Estimates for ideal, clean interfaces

{"compound": "Cmcm ScGe(111) on Fm-3m NdSe(100)", "method": "estimated r²SCAN+rVV10", "W_sep [J m-2]": 1.28}
{"compound": "Mo(110) on BaF2(111)", "method": "estimated r²SCAN+rVV10", "remark": "this method failed a lab check: work of separation", "W_sep [J m-2]": 0.67}
{"compound": "Li(110) on top of CuAl2-structured Ni2B(101)", "method": "estimated r²SCAN+rVV10", "remark": "this method has passed no lab check, and failed one on pairs that react", "W_sep [J m-2]": 2.72}
{"compound": "HfSiO4(101) on CdZnTe2(100) [zincblende (110)]", "method": "estimated r²SCAN+rVV10", "W_sep [J m-2]": 0.53}
{"compound": "FeCo(110) on PdSi(111)", "method": "estimated r²SCAN+rVV10", "W_sep [J m-2]": 3.93}
{"compound": "β-Co(111) on Pd2B(110)", "method": "estimated r²SCAN+rVV10", "W_sep [J m-2]": 2.92}
{"compound": "Sr3P4(110) on TlBr(110)", "method": "estimated r²SCAN+rVV10", "W_sep [J m-2]": 0.84}
{"compound": "SnO(001) on Cs2HgO2(001)", "method": "estimated r²SCAN+rVV10", "W_sep [J m-2]": 0.2}